Estimates for ideal, clean interfaces

At the estimated r2SCAN+rVV10 level, a film of VB(010) on Ti8Se3(20-1) shows a work of separation of 4.7 J/m².
According to estimated r2SCAN+rVV10, a film of Y4C5(100) on MgI2(0001) (remark: this method failed a lab check: work of separation) has a work of separation of 0.4 J/m².
At the estimated r2SCAN+rVV10 level, a film of TaSi2(0001) on WSe2(0001) (remark: this method failed a lab check: work of separation) shows a work of separation of 0.6 J/m².
According to estimated r2SCAN+rVV10, Pm-3m HfRu(110) on Cmcm YSi(001) has a work of separation of 2.7 J/m².
According to estimated r2SCAN+rVV10, a film of Mg(10-10) on RuAs2(010) (remark: this method failed a lab check: work of separation) has a work of separation of 1.9 J/m².
According to estimated r2SCAN+rVV10, Ti(0001) in contact with YF3(010) (remark: this method failed a lab check: a work of adhesion's change between two substrates) has a work of separation of 0.9 J/m².
At the estimated r2SCAN+rVV10 level, a film of HfH2(112) on Na3OCl(100) (remark: this method failed a lab check: work of separation) shows a work of separation of 2 J/m².
According to estimated r2SCAN+rVV10, a film of Na(110) on Sc3InN(110) has a work of separation of 0.8 J/m².
At the estimated r2SCAN+rVV10 level, a film of WTe2(001) on NbAu2(10-10) shows a work of separation of 1.7 J/m².
At the estimated r2SCAN+rVV10 level, a film of CoGa3(100) on AgGaSe2(101) (remark: this method failed a lab check: work of separation) shows a work of separation of 1.3 J/m².
At the estimated r2SCAN+rVV10 level, a film of PbTe(111) on RbSmS2(0001) shows a work of separation of 0.6 J/m².
According to estimated r2SCAN+rVV10, a film of Ir2Si(010) on Nb3Ge(100) has a work of separation of 4.5 J/m².
According to estimated r2SCAN+rVV10, a film of TiB(001) on V3Sb(100) has a work of separation of 4.5 J/m².
According to estimated r2SCAN+rVV10, a film of ZnGeP2(110) on AgAlS2(110) has a work of separation of 1 J/m².
According to estimated r2SCAN+rVV10, a film of TiAlN2(001) [rock salt (100)] on CuGaTe2(103) (remark: this method failed a lab check: work of separation) has a work of separation of 1.4 J/m².
According to estimated r2SCAN+rVV10, a film of YP(100) on BiInO3(110) (remark: this method failed a lab check: work of separation) has a work of separation of 1.1 J/m².
According to estimated r2SCAN+rVV10, a film of cubic CsPbBr3(110) on LaInO3(001) has a work of separation of 0.7 J/m².
At the estimated r2SCAN+rVV10 level, Fm-3m Ni(110) on R32 Ni3Se2(10-11) shows a work of separation of 2.5 J/m².
According to estimated r2SCAN+rVV10, P-3m1 La2O3(01-11) on P21/m In6S7(101) has a work of separation of 0.8 J/m².
According to estimated r2SCAN+rVV10, I4/m Nb5Te4(110) on P3121 GeO2(10-11) (remark: this method failed a lab check: work of separation) has a work of separation of 1 J/m².
According to estimated r2SCAN+rVV10, a film of Ni3S2(10-11) on TiIr3(100) has a work of separation of 3.6 J/m².
At the estimated r2SCAN+rVV10 level, a film of CaZrO3(010) on AlInAs2(112) [zincblende (110)] shows a work of separation of 0.8 J/m².
According to estimated r2SCAN+rVV10, Fm-3m Pb(100) on R-3m BaNiF6(10-10) (remark: this method failed a lab check: work of separation) has a work of separation of 1.5 J/m².
At the estimated r2SCAN+rVV10 level, a film of RbCaF3(100) on RbLaS2(10-14) shows a work of separation of 0.8 J/m².